{"formula": "Mo3Ta2C", "sg": "P4132", "xc": "ML-PBEsol", "net moment [μB per atom]": 0.000}
{"formula": "CsYMnBr6", "sg": "P312", "case": "at 300 K", "xc": "ML-r2SCAN+U+rVV10", "tunnelling percent of conductivity": 24.3}